Update: NiTi2O5 ML-estimated thermal conductivity λ is 4.29 W/m·K.

Nominal ML-estimated room-temperature thermal conductivity of HfS5: 4.57 W/(m K)

As for ZnSiSb2, its ML-estimated thermal conductivity λ is 19.5 W/m·K.

selenium tetrafluoride is characterized by an ML-estimated room-temperature thermal conductivity of 1.42 W/m·K.